Neural-network predictions for real and hypothetical materials.

ML-r2SCAN run on BaY₂MnS₅ (I4/mcm), for T = 300 K finished: monoisotopic lattice thermal conductivity = 1.3 W m-1 K-1
ML-r2SCAN run on HgGe2O5 (P-3m1), temperature: 300 finished: average lattice thermal conductivity κL at 300 K without isotope scattering (Boltzmann transport equation, r2SCAN) = 7 W m-1 K-1
ML-r²SCAN+rVV10 run on Ba₄Bi₂O (I4mm), for T = 300 K finished: monoisotopic lattice thermal conductivity = 1.2 W m-1 K-1
ML-r²SCAN+rVV10 run on ScOBr (P4/nmm), for T = 300 K finished: monoisotopic lattice thermal conductivity = 7 W m-1 K-1
ML-r2SCAN run on Na₂GaSi₃SbP₃ (P-1), for T = 300 K finished: monoisotopic lattice thermal conductivity = 2.0 W m-1 K-1
ML-r2SCAN run on Ca₃ZrGe₂O₉ (P6₃/mmc), for T = 300 K finished: monoisotopic lattice thermal conductivity = 2.9 W m-1 K-1
ML-r2SCAN run on HgZnGe₂P₄ (I-4), for T = 300 K finished: monoisotopic lattice thermal conductivity = 9 W m-1 K-1
ML-r²SCAN+rVV10 run on SrSb₂Te₄ (R-3m) finished: average lattice thermal conductivity κL at 300 K without isotope scattering (Boltzmann transport equation, r2SCAN) = 1.6 W m-1 K-1
ML-r2SCAN run on SrCa₂(TeO₃)₂Cl₂ (P2₁), for T = 300 K finished: monoisotopic lattice thermal conductivity = 0.9 W m-1 K-1
ML-r²SCAN+rVV10 run on SrHgCl₄ (I4₁/a) finished: average lattice thermal conductivity κL at 300 K without isotope scattering (Boltzmann transport equation, r2SCAN) = 0.7 W m-1 K-1
ML-r2SCAN run on La₁₆Bi₁₅InO₄₈ (R3), for T = 300 K finished: monoisotopic lattice thermal conductivity = 1.4 W m-1 K-1
ML-r²SCAN+rVV10 run on Cd₂AuInTe₄ (Pmn2₁), for T = 300 K finished: monoisotopic lattice thermal conductivity = 0.5 W m-1 K-1
ML-r2SCAN run on Sr₂PtTe (Fm-3m), for T = 300 K finished: monoisotopic lattice thermal conductivity = 1.5 W m-1 K-1
ML-r2SCAN run on LiMgGaH6 (P321) finished: average lattice thermal conductivity κL at 300 K without isotope scattering (Boltzmann transport equation, r2SCAN) = 7 W m-1 K-1
ML-r²SCAN+rVV10 run on Mg₃Bi₂Te₂S₄ (R-3m), for T = 300 K finished: monoisotopic lattice thermal conductivity = 2.2 W m-1 K-1
ML-r2SCAN run on Hg₂As₃P (R-3c), temperature: 300 finished: average lattice thermal conductivity κL at 300 K without isotope scattering (Boltzmann transport equation, r2SCAN) = 1.1 W m-1 K-1
ML-r2SCAN run on Mg₂Be₃Ni₄O₉ (P6₃mc) finished: average lattice thermal conductivity κL at 300 K without isotope scattering (Boltzmann transport equation, r2SCAN) = 19 W m-1 K-1
ML-r2SCAN run on Pa3AsN4 (R-3m), at 300 K finished: monoisotopic lattice thermal conductivity = 9 W m-1 K-1
ML-r2SCAN run on Zn2Ge2As3Sb (C2) finished: average lattice thermal conductivity κL at 300 K without isotope scattering (Boltzmann transport equation, r2SCAN) = 14 W m-1 K-1
ML-r2SCAN run on C₈H₂₂N₂O₇ (P2₁), temperature: 300 finished: average lattice thermal conductivity κL at 300 K without isotope scattering (Boltzmann transport equation, r2SCAN) = 1.2 W m-1 K-1
ML-r2SCAN run on ZnCdSe₂ (Pna2₁), temperature: 300 finished: average lattice thermal conductivity κL at 300 K without isotope scattering (Boltzmann transport equation, r2SCAN) = 5 W m-1 K-1
ML-r²SCAN+rVV10 run on CaCdTe₂ (R3m) finished: average lattice thermal conductivity κL at 300 K without isotope scattering (Boltzmann transport equation, r2SCAN) = 1.8 W m-1 K-1
ML-r2SCAN run on CdBeSe2 (Pa-3), temperature: 300 finished: average lattice thermal conductivity κL at 300 K without isotope scattering (Boltzmann transport equation, r2SCAN) = 3.2 W m-1 K-1
ML-r²SCAN+rVV10 run on Mg5P2Te2 (P42/nmc), temperature: 300 finished: average lattice thermal conductivity κL at 300 K without isotope scattering (Boltzmann transport equation, r2SCAN) = 2.6 W m-1 K-1